Estimates for ideal, clean interfaces

surrogate r2SCAN+rVV10 predicts that Fm-3m ZrC(100) on I-42d AgInSe2(110) (remark: this method failed a lab check: work of separation) has a work of interfacial separation of 0.85 J/m^2.